A fitted model's guesses:

ML-r²SCAN+rVV10 run on a-SiBON (36.5 at.% Si, 2.3 at.% B, 30.6 at.% O and 30.6 at.% N) (remark: a learned potential made the glass) finished: energy of formation = -1.9 eV/atom
ML-r²SCAN+rVV10 run on a-C:H (6 at.% H, mass density 3.035 g cm⁻³) (remark: a learned potential made the glass) finished: energy of formation = 0.6 eV/atom
ML-r²SCAN+rVV10 run on a-SiN (atomic ratio Si:N = 41:59, mass density 2.800 g cm⁻³) (remark: a learned potential made the glass) finished: energy of formation = -1.0 eV/atom
ML-DFT-r2SCAN run on Co-Ca-B metallic glass (16 at.% Ca and 15 at.% B, balance Co) (remark: a learned potential made the glass) finished: energy of formation = 0.1 eV/atom
ML-DFT-r2SCAN run on Zr-Sb-Al metallic glass (17 at.% Sb and 4 at.% Al, balance Zr) (remark: a learned potential made the glass) finished: energy of formation = -0.3 eV/atom
ML-r²SCAN+rVV10 run on amorphous Al73Si20B7 oxynitride with 46% N (remark: a learned potential made the glass) finished: energy of formation = -2.2 eV/atom
ML-r²SCAN+rVV10 run on amorphous gallium tin indium zinc oxide (Sn/(Ga+Sn+In+Zn) = 0.32, In/(Ga+Sn+In+Zn) = 0.15, Zn/(Ga+Sn+In+Zn) = 0.08) (remark: a learned potential made the glass) finished: energy of formation = -1.9 eV/atom
ML-r²SCAN+rVV10 run on amorphous Mg67Co33 oxide (remark: a learned potential made the glass) finished: energy of formation = -2.5 eV/atom
ML-r²SCAN+rVV10 run on amorphous P59Zn41 oxide (remark: a learned potential made the glass) finished: energy of formation = -2.2 eV/atom
ML-r²SCAN+rVV10 run on amorphous tin silicon indium oxide (Si/(Sn+Si+In) = 0.35, In/(Sn+Si+In) = 0.04) (remark: a learned potential made the glass) finished: energy of formation = -2.1 eV/atom
ML-r²SCAN+rVV10 run on amorphous Ba47As18Se35 (remark: a learned potential made the glass) finished: energy of formation = -1.6 eV/atom
ML-r²SCAN+rVV10 run on a-Sb-Se-Ge-S (37 at.% Se, 11 at.% Ge and 9 at.% S, balance Sb) (remark: a learned potential made the glass) finished: energy of formation = -0.1 eV/atom